{"formula": "LaCo2Si2GeRh", "sg": "Pm, no. 6", "xc": "ML-r2SCAN", "remark": "without LO-TO splitting", "highest Γ-point phonon frequency [cm⁻¹]": 370}
{"formula": "Mg26O25", "sg": "R-3, no. 148", "xc": "ML-r2SCAN", "remark": "without LO-TO splitting", "highest Γ-point phonon frequency [cm⁻¹]": 634}
{"formula": "potassium sulphate", "sg": "Fddd, no. 70", "xc": "ML-r2SCAN", "remark": "without LO-TO splitting", "highest Γ-point phonon frequency [cm⁻¹]": 1126}
{"formula": "Be3Ge2", "sg": "P4/mbm, no. 127", "xc": "ML-r2SCAN", "remark": "without LO-TO splitting", "highest Γ-point phonon frequency [cm⁻¹]": 551}
{"formula": "Ti16O31", "sg": "Cm, no. 8", "xc": "ML-PBEsol+U", "remark": "without LO-TO splitting", "highest Γ-point phonon frequency [cm⁻¹]": 870}
{"formula": "Ra2Bi2P6S17O3", "sg": "P-4, no. 81", "xc": "ML-r2SCAN", "remark": "without LO-TO splitting", "highest Γ-point phonon frequency [cm⁻¹]": 886}
{"formula": "strontium manganese pyrophosphate", "sg": "P2_1/c, no. 14", "xc": "ML-r2SCAN+U", "remark": "without LO-TO splitting", "highest Γ-point phonon frequency [cm⁻¹]": 1202}
{"formula": "CaV(BO3)2", "sg": "P-1, no. 2", "xc": "ML-r2SCAN+U", "remark": "without LO-TO splitting", "highest Γ-point phonon frequency [cm⁻¹]": 1269}
{"formula": "ordered Ba0.5Ca0.5Te2", "sg": "P4/nbm, no. 125", "xc": "ML-r2SCAN+rVV10", "remark": "without LO-TO splitting", "highest Γ-point phonon frequency [cm⁻¹]": 205}
{"formula": "C18H12CrN3O2", "sg": "P212121", "xc": "ML-r2SCAN", "remark": "without LO-TO splitting", "highest Γ-point phonon frequency [cm⁻¹]": 3338}
{"formula": "Ba2Sr4Ti3Pd6O24", "sg": "C2/m, no. 12", "xc": "ML-r2SCAN+U", "remark": "without LO-TO splitting", "highest Γ-point phonon frequency [cm⁻¹]": 751}
{"formula": "Ca2ZnN2", "sg": "P31c, no. 159", "xc": "ML-r2SCAN", "remark": "without LO-TO splitting", "highest Γ-point phonon frequency [cm⁻¹]": 621}
{"formula": "ordered Na0.25Li0.75EuPS4", "sg": "P2_1/c, no. 14", "xc": "ML-PBEsol+U", "remark": "without LO-TO splitting", "highest Γ-point phonon frequency [cm⁻¹]": 588}
{"formula": "Sr4P2Se", "sg": "Fd-3m, no. 227", "xc": "ML-r2SCAN+rVV10", "remark": "without LO-TO splitting", "highest Γ-point phonon frequency [cm⁻¹]": 258}
{"formula": "TbPaO4", "sg": "C2/c, no. 15", "xc": "ML-r2SCAN", "remark": "without LO-TO splitting", "highest Γ-point phonon frequency [cm⁻¹]": 664}
{"formula": "Gd7LuMo12O48", "sg": "Cm, no. 8", "xc": "ML-r2SCAN", "remark": "without LO-TO splitting", "highest Γ-point phonon frequency [cm⁻¹]": 991}
{"formula": "CsLu(O2)2", "sg": "I41/a", "xc": "ML-r2SCANh", "remark": "without LO-TO splitting", "highest Γ-point phonon frequency [cm⁻¹]": 955}
{"formula": "Cd4Ge7Te8S6", "sg": "P-1, no. 2", "xc": "ML-r2SCAN", "remark": "without LO-TO splitting", "highest Γ-point phonon frequency [cm⁻¹]": 356}
{"formula": "CaPbS3", "sg": "Pnma", "xc": "ML-PBE0", "remark": "without LO-TO splitting", "highest Γ-point phonon frequency [cm⁻¹]": 343}
{"formula": "BaMn2O8", "sg": "C2/m, no. 12", "xc": "ML-r2SCAN", "remark": "without LO-TO splitting", "highest Γ-point phonon frequency [cm⁻¹]": 1051}
{"formula": "Sr2RhIr3", "sg": "P212121", "xc": "ML-r2SCAN", "remark": "without LO-TO splitting", "highest Γ-point phonon frequency [cm⁻¹]": 238}
{"formula": "Mg3BaO4", "sg": "I4/mmm, no. 139", "xc": "ML-r2SCAN", "remark": "without LO-TO splitting", "highest Γ-point phonon frequency [cm⁻¹]": 585}
{"formula": "HfZr2O6", "sg": "C2/c", "xc": "ML-r2SCAN", "remark": "without LO-TO splitting", "highest Γ-point phonon frequency [cm⁻¹]": 772}
{"formula": "Ra3Sc4O9", "sg": "R-3m", "xc": "ML-r2SCAN", "remark": "without LO-TO splitting", "highest Γ-point phonon frequency [cm⁻¹]": 697}